Estimates from a network trained on simulations for possibly hypothetical materials (not calculations).

At the ML-r²SCAN level, a neutral indium-site vacancy in MgZr₆InCo₄Rh₂ in Pm-3, No. 200 (In-rich conditions) shows an E_form of 2.76 eV.
At the ML-r²SCAN level, Ca₂NH in Fd-3m, No. 227 (temperature: 300 K) shows an isotope-pure lattice thermal conductivity (LTC) of 8.6 W/(m·K).
According to ML-r2SCAN on a learned potential's paths, vacancy-mediated oxygen self-diffusion in C₉H₁₃N₅O₅ in P2₁, No. 4 (ion charge: -2, path: the easiest) has a migration barrier of 0.99 eV.
At the ML-r²SCAN level, Ta₂Ti₃VMo₂ in Pm-3m, No. 221 shows an average linear thermal expansion coefficient at 300 K of 6.7 ×10⁻⁶ K⁻¹.